Surrogate-model predictions for real and hypothetical materials (not calculations)

With ML-r²SCAN+rVV10, we obtain for monolayer GaTe on Ti(11-20) a unrelaxed work of separation of 4.62 J/m².